Estimated by a model fitted to DFT

surrogate DFT-HSE06 gives a nearest-neighbor Cl(O)–Mn(i) pair in beta-gallium(III) oxide (remark: shallow levels aren't counted) a (4+/3+) defect level above the top of the valence band of 1.07 eV.
ML-DFT-HSE06 predicts that a nearest-neighbor B(C)–Fe(C) pair in 4H-silicon carbide has a binding energy (positive means attraction) for n-type limit, E_F = E_c of -0.26 eV.
surrogate DFT-HSE06 predicts that Sb on Zr's site next to Sn on Zr's site in monoclinic ZrO2 (P21/c) has a binding energy (positive means attraction) for Sb(Zr)[-] + Sn(Zr)[2-] -> (Sb(Zr)-Sn(Zr))[3-] of -0.14 eV.
ML-DFT-HSE06 predicts that a nearest-neighbor Lu(Si)–Li(i) pair in quartz (silica) (P3221) has a binding energy (positive means attraction) for neutral pair from neutral constituents of 7.02 eV.
ML-DFT-HSE06 gives C on Se's site next to Ga on Zn's site in zinc-blende ZnSe (F-43m) a binding energy (positive means attraction) for C(Se)[-] + Ga(Zn)[+] -> (C(Se)-Ga(Zn))[0] of 0.87 eV.
ML-predicted DFT-HSE06 predicts that a nearest-neighbor Ca(Hf)–N(i) pair in monoclinic hafnia (remark: shallow levels aren't counted) has a (3+/+) defect level above the top of the valence band of 0.55 eV.
ML-predicted DFT-HSE06 gives Ge(i) diffusion in wurtzite beryllium oxide (+4 charge state) a migration barrier of 2.94 eV.
ML-predicted DFT-HSE06 gives a nearest-neighbor Fe(Al)–Ge(Al) pair in wurtzite aluminum nitride (P63mc) (remark: shallow levels aren't counted) a (0/2-) defect level above the top of the valence band of 5.11 eV.
ML-predicted DFT-HSE06 gives a nearest-neighbor N(Ga)–P(N) pair in wurtzite gallium nitride a binding energy (positive means attraction) for neutral pair from neutral constituents of 1.98 eV.
ML-predicted DFT-HSE06 gives a nearest-neighbor N(Si)–Na(i) pair in diamond cubic silicon (Fd-3m) (remark: shallow levels aren't counted) a (+/0) defect level above the top of the valence band of 0.07 eV.
ML-estimated DFT-r2SCAN predicts that S(i) diffusion in bixbyite scandia (neutral) has a migration barrier of 1.46 eV.
surrogate DFT-HSE06 predicts that Sn on Ge's site next to interstitial K in zinc-blende SiGe (F-43m) (an ordered alloy) has a binding energy (positive means attraction) for Sn(Ge)[0] + K(i)[+] -> (Sn(Ge)-K(i))[+] of 0.11 eV.
ML-predicted DFT-HSE06 gives a nearest-neighbor Lu(Ti)–C(i) pair in anatase titanium dioxide (I41/amd) a binding energy (positive means attraction) for Fermi level at the host's own trapped hole's level of -0.17 eV.
estimated DFT-HSE06 predicts that a nearest-neighbor Ga(O)–Y(La) pair in A-type lanthana (remark: shallow levels aren't counted) has a (2-/3-) defect level above the top of the valence band of 4.7 eV.
surrogate DFT-HSE06 gives a nearest-neighbor Na(Ga)–Sn(In) pair in CuAu-I ordered In0.5Ga0.5As (atomically ordered alloy) a binding energy (positive means attraction) for Na(Ga)[2-] + Sn(In)[+] -> (Na(Ga)-Sn(In))[-] of 0.57 eV.
ML-predicted DFT-HSE06 gives a lithium substitutional on magnesium neighboring a vanadium interstitial defect in MgO (magnesium oxide) (Fm-3m) (remark: shallow levels aren't counted) a (+/0) defect level above the top of the valence band of 4.49 eV.
ML-DFT-HSE06 gives Fe on Sn's site next to N on O's site in alpha-SnO (P4/nmm) a binding energy (positive means attraction) for Fe(Sn)[+] + N(O)[-] -> (Fe(Sn)-N(O))[0] of 0.46 eV.
surrogate DFT-HSE06 predicts that S on O's site next to Zn on In's site in InGaZnO4 (P2/m) (an ordered alloy) (remark: shallow levels aren't counted) has a (3+/+) defect level above the top of the valence band of 1.2 eV.
ML-DFT-HSE06 gives a nearest-neighbor In(Ge)–S(O) pair in quartz-type germania a binding energy (positive means attraction) for neutral pair from neutral constituents of 1.82 eV.
ML-predicted DFT-HSE06 predicts that Na on Al's site next to Nb on Al's site in alpha-Al2O3 (R-3c) (remark: shallow levels aren't counted) has a (+/0) defect level above the top of the valence band of 0.75 eV.
surrogate DFT-HSE06 predicts that Ru(i) diffusion in diamond-cubic germanium (+2 charge state) has a migration barrier of 1.09 eV.
ML-estimated DFT-HSE06 gives a nearest-neighbor Y(B)–O(i) pair in cubic boron arsenide a binding energy (positive means attraction) for neutral pair from neutral constituents of 0.46 eV.
ML-DFT-HSE06 gives Cu on W's site next to Si on W's site in 2H-WSe2 (P63/mmc) a binding energy (positive means attraction) for p-type limit, E_F = E_v of 0.43 eV.
estimated DFT-HSE06 predicts that a nearest-neighbor Ga(Si)–Na(Si) pair in beta-silicon nitride (remark: shallow levels aren't counted) has a (-/2-) defect level above the top of the valence band of 1.6 eV.
surrogate DFT-HSE06 predicts that Be on In's site next to C on O's site in bixbyite In2O3 (Ia-3) (remark: shallow levels aren't counted) has a (5+/3+) defect level above the top of the valence band of 1.94 eV.
ML-predicted DFT-HSE06 gives a nearest-neighbor Li(Hf)–Mn(Zr) pair in ordered Hf0.5Zr0.5O2 (Pc) (atomically ordered alloy) (remark: shallow levels aren't counted) a (-/2-) defect level above the top of the valence band of 1.74 eV.
ML-predicted DFT-HSE06 gives Ge on C's site next to Nb on C's site in C (Fd-3m) a binding energy (positive means attraction) for Ge(C)[0] + Nb(C)[0] -> (Ge(C)-Nb(C))[0] of -1.08 eV.
ML-predicted DFT-HSE06 predicts that a nearest-neighbor Re(Ga)–H(i) pair in zincblende gallium arsenide (F-43m) has a binding energy (positive means attraction) for E_F = E_v + E_g/2 of 0.74 eV.
estimated DFT-HSE06 gives Si on S's site next to interstitial C in 2H-WS2 (P63/mmc) a binding energy (positive means attraction) for Si(S)[-] + C(i)[+] -> (Si(S)-C(i))[0] of 2.97 eV.
ML-predicted DFT-HSE06 gives a nearest-neighbor La(Zr)–Sc(Zr) pair in ZrSiO4 (zirconium silicate) (I41/amd) a binding energy (positive means attraction) for La(Zr)[0] + Sc(Zr)[0] -> (La(Zr)-Sc(Zr))[0] of 0.43 eV.
ML-predicted DFT-HSE06 predicts that migration of the Sc(Ga)–Va(Ga) pair in zincblende gallium antimonide (+3 charge state) has a migration barrier of 1.75 eV.